Predictions of a model fitted to DFT for possibly hypothetical materials (not calculations)

- ZnZrF6 (space group R-3): ML-r²SCAN shifted to the HSE06 gap α_direct at λ = 589 nm 0.0 per μm
- Ag₃Pb₂Cl₇ (space group #8): ML-r²SCAN+rVV10 shifted to the HSE06 gap α_direct at λ = 589 nm 0.0 per μm